These calculated values have been blurred a little, so none is exact.

For the ΔSBH for electrons of P for Si in plane 2 (site 1, with 3 Ge and 1 Si as neighbours) at a contact of amorphous Ni0.50(Si,Ge)0.50 on Si0.5Ge0.5, sample 4, approximate r²SCAN (Ansatz, unrelaxed, cells: 2, k points: 3) yields -0.43 eV.
Modelling Mo(110) on Ru-ended RuSi(111) (caesium chloride structure) with approximate r²SCAN+rVV10, one finds that the work of separation is 4.0 J/m^2.
Modelling Cm ScAl3N4(010) [wurtzite (11-20)] on Cmc21 Si2N2O(100) with approximate r²SCAN+rVV10 with HSE06 band edges, one finds that the conduction band offset (ScAl3N4 relative to Si2N2O) is -0.44 eV.
The E_seg (bulk → site) for substitutional Ga on Si site 1 (3 Ti and 3 Si neighbors) in layer 1 of the a-Ti0.50Si0.50/Si interface (sample 11), according to approximate HSE06 + SOC, is about -1.11 eV.
The approximate r²SCAN+rVV10 with HSE06 band edges data give the conduction band offset (Cu3PSe4 relative to ZnS) for Pmn21 Cu3PSe4(010) on P63mc ZnS(10-10) [4H polytype] as -1.42 eV.
Using approximate r²SCAN+rVV10 with HSE06 band edges, we find that the Schottky barrier height for electrons for WSSe monolayer (S side down) contacted by IrO2(110) (remark: this method failed a lab check: a barrier's change between two contacts, against spectra) is about 1.2 eV.
The approximate HSE06 + SOC data give the conduction band offset (In0.3125Ga0.6875Sb relative to InAs) for InAs/Ga0.6875In0.3125Sb, strained to InAs (001) as 0.92 eV.
